Estimated by a model fitted to DFT

We ran ML-estimated DFT-HSE06 on the silver–indium complex (Ag$_\text{Ga}$–In$_\text{Ga}$) in GaN and found that its pairing energy (Fermi energy at the conduction band edge, energy cost of separating the pair) is -0.03 eV. When the magnesium–lithium complex (Mg$_\text{Hf}$–Li$_\text{i}$) in o-HfO$_{2}$ [Pca2$_{1}$, no. 29] is calculated with ML-DFT-HSE06, the pairing energy (Fermi level at the host's own trapped hole's level, energy cost of separating the pair) is 0.46 eV. We ran surrogate DFT-HSE06 on the sulfur–fluorine complex (S$_\text{O}$–F$_\text{i}$) in α-quartz SiO$_{2}$ and found that its pairing energy (S$_\text{O}^{×}$ + F$_\text{i}$′ -> (S$_\text{O}$-F$_\text{i}$)′, energy cost of separating the pair) is 0.57 eV. When In on Si's site next to S on C's site in 4H-SiC [P63mc] is calculated with ML-estimated DFT-HSE06, the pairing energy (In$_\text{Si}$′ + S$_\text{C}^{×}$ -> (In$_\text{Si}$-S$_\text{C}$)′, energy cost of separating the pair) is 0.5 eV.